Approximate values from a learned model for known or invented materials:

According to ML-r2SCAN with hybrid band edges, an amorphous Sc₀.₉Zr₀.₁S₀.₉₄N₀.₄/GaN stack (remark: a learned potential made the glass; this method failed a lab check) has an electron barrier of 0.76 eV. At the ML-r2SCAN with hybrid band edges level, amorphous Y0.8Be0.2O1.4 on 4H-SiC (remark: a learned potential made the glass; this method failed a lab check) shows an electron barrier of 0.27 eV. According to ML-r2SCAN with hybrid band edges, an amorphous Sm₀.₇B₀.₃O₁.₀₉N₀.₂₇/4H-SiC stack (remark: a learned potential made the glass; this method failed a lab check; 4f levels left out) has an electron barrier of 0.32 eV. At the ML-r2SCAN with hybrid band edges, after melting in r2SCAN level, an amorphous Si₀.₇Zr₀.₃O₂/SiGe stack (remark: this method failed a lab check) shows an electron barrier of 2.83 eV. At the ML-r2SCAN with hybrid band edges level, an amorphous Al₀.₆Hf₀.₄O₁.₇/InAs stack (remark: a learned potential made the glass; this method failed a lab check) shows an electron barrier of 3.65 eV. According to ML-r2SCAN with hybrid band edges, an amorphous Gd₂O₃/4H-SiC stack (remark: a learned potential made the glass; this method failed a lab check) has an electron barrier of -0.31 eV. According to ML-r2SCAN with hybrid band edges, an amorphous Al₂Hf₂O₇/3C-SiC stack (remark: a learned potential made the glass; this method failed a lab check) has an electron barrier of 2.53 eV. According to ML-r2SCAN with hybrid band edges, an amorphous Nb₀.₉Ta₀.₁O₂.₅/InGaAs₂ stack (remark: a learned potential made the glass; this method failed a lab check) has an electron barrier of 1.43 eV. According to ML-r2SCAN with hybrid band edges, an amorphous B₂Hf₂O₇/In₂AsP stack (remark: a learned potential made the glass; this method failed a lab check) has an electron barrier of 3.73 eV. At the ML-r2SCAN with hybrid band edges level, amorphous Si0.7Ge0.3O2 on Ge (remark: a learned potential made the glass; this method failed a lab check) shows an electron barrier of 3.33 eV. At the ML-r2SCAN with hybrid band edges level, an amorphous Hf₀.₈P₀.₂O₁.₈N₀.₂/SiGe stack (remark: a learned potential made the glass; this method failed a lab check) shows an electron barrier of 2.16 eV. According to ML-r2SCAN with hybrid band edges, an amorphous Hf₀.₇Al₀.₃O₁.₃₅N₀.₃₄/GaN stack (remark: a learned potential made the glass; this method failed a lab check) has an electron barrier of 1.53 eV. According to ML-r2SCAN with hybrid band edges, an amorphous In₀.₆La₀.₄O₀.₉₁N₀.₃₉/ML WSe₂ stack (remark: a learned potential made the glass; this method failed a lab check) has an electron barrier of 0.38 eV. At the ML-r2SCAN with hybrid band edges level, an amorphous Al₀.₅Si₀.₅O₀.₇N₀.₇/GaN stack (remark: a learned potential made the glass; this method failed a lab check) shows an electron barrier of 2.53 eV. According to ML-r2SCAN with hybrid band edges, an amorphous ErO₀.₉₁N₀.₃₉/4H-SiC stack (remark: a learned potential made the glass; this method failed a lab check; 4f levels left out) has an electron barrier of -0.38 eV. According to ML-r2SCAN with hybrid band edges, an amorphous Zr₀.₆Sc₀.₄O₁.₈/InGaAs₂ stack (remark: a learned potential made the glass; this method failed a lab check) has an electron barrier of 2.51 eV. At the ML-r2SCAN with hybrid band edges level, an amorphous Si₀.₇Zr₀.₃O₂/InGaAs₂ stack (remark: a learned potential made the glass; this method failed a lab check) shows an electron barrier of 3.90 eV. At the ML-r2SCAN with hybrid band edges level, amorphous Zn0.9Al0.1O1.05 on GaN (remark: a learned potential made the glass; this method failed a lab check) shows an electron barrier of -0.39 eV. According to ML-r2SCAN with hybrid band edges, amorphous Ta2Zr2Se9 on GaN (remark: a learned potential made the glass; this method failed a lab check) has an electron barrier of 0.80 eV. At the ML-r2SCAN with hybrid band edges level, amorphous La0.6Ta0.4O1.63N0.18 on monolayer MoTe2 (remark: a learned potential made the glass; this method failed a lab check) shows an electron barrier of 2.44 eV. According to ML-r2SCAN with hybrid band edges, amorphous La0.9Hf0.1O1.13N0.28 on GaN (remark: a learned potential made the glass; this method failed a lab check) has an electron barrier of 1.02 eV. According to ML-r2SCAN with hybrid band edges, an amorphous Ta₀.₉Sc₀.₁O₂.₄/4H-SiC stack (remark: a learned potential made the glass; this method failed a lab check) has an electron barrier of 0.37 eV. According to ML-r2SCAN with hybrid band edges, an amorphous Zr₀.₆Si₀.₄O₂/4H-SiC stack (remark: a learned potential made the glass; this method failed a lab check) has an electron barrier of 1.13 eV. According to ML-r2SCAN with hybrid band edges, amorphous Y0.5Ti0.5O1.07N0.46 on GaN (remark: a learned potential made the glass; this method failed a lab check) has an electron barrier of 0.67 eV.